Estimated by a model fitted to DFT

surrogate r2SCAN predicts that vacancy-assisted Ba on C sites (with V_C) in charge state +2 in SiC (P63mc) (4H) has a kinetic barrier to long-range diffusion of 4.92 eV.